{"compound": "titanium tin fluoride TiSnF₆", "space_group": "Cc, no. 9", "method": "ML-r2SCAN", "remark": "without LO-TO splitting", "highest optical phonon frequency at Γ [cm^-1]": 664}